# Output of a DFT surrogate for materials that may not exist (not first-principles results)

Formula	Space group	Case	Functional	Remark	Result
Sc-Pd-Ga compound Sc₃Pd₂Ga	P4/mmm	Sc vacancy (V_Sc) diffusion, path: the easiest	ML-r²SCAN on a learned potential's paths	-	migration energy 0.76 eV
junction between BaTiO₃ and PbTiO₃, pseudomorphic on CaTiO₃(001)	-	-	an ML model of a dielectric-dependent hybrid + spin-orbit coupling	this method failed a lab check	electron barrier from BaTiO₃ into PbTiO₃ 0.07 eV
Pm-3n V3Si(100) on Pbcn AlTaO4(001), fit 2	-	-	ML-r²SCAN+rVV10 with HSE06 band edges	this method failed a lab check	electron barrier height 0.73 eV
Fm-3m Cu(100) on Fm-3m Fe3Si(110)	-	-	ML-r²SCAN+rVV10	this method failed a lab check	work of separation per unit area 3.62 J/m2
ScYAl2	P4/mmm	(211) surface	ML-DFT (r2SCAN)	-	E_vac − E_F 3.38 eV
CdAlF5	C2/c	(10-2) surface	ML-DFT (r2SCAN)	-	specific surface energy 0.57 J/m2
scandium gallium antimonide (ScGaSb₂)	Pmm2	-	ML-r²SCAN+rVV10	-	E_form -0.50 eV per atom
Y₈Ni₉Bi₃IrRh₃	R3	(112̄0) surface	ML-DFT (r2SCAN)	-	E_vac − E_F 3.31 eV
Tb4SnSe3	I4/mmm	(110) surface	ML-r²SCAN+rVV10	-	E_vac − E_F 2.83 eV
Ba3MgSc2Si9	I-42m	-	ML-DFT (r2SCAN)	-	predicted energy gap 0.00 eV
K₆SbO₅Br	F4̄3m	-	ML-r²SCAN+rVV10	-	CBM effective mass 0.49 m0
C₄H₅N₃S	P2₁/c	-	ML-r²SCAN+rVV10	-	hole effective mass m_p* 5.9 m0
stannite-type Cu₂ZnSiSe₄	-	Ce_Zn	ML-r²SCAN with HSE06 band edges	further charges may be stable	ε(0/-) − E_v 1.72 eV
double perovskite Ca₂LaNbO₆	-	-	ML-DFT (r2SCAN)	without LO-TO splitting	top zone-centre optical mode 750 cm⁻¹
Fdd2 Y3Ge5(010) on Pna21 CdP2(100)	-	-	ML-r²SCAN+rVV10	this method failed a lab check	work of separation per unit area 1.00 J/m2
Hf₃Zr₃Fe₅Bi₃Sb₄	Fmm2	-	ML-hybrid DFT (HSE06)	-	predicted energy gap 0.00 eV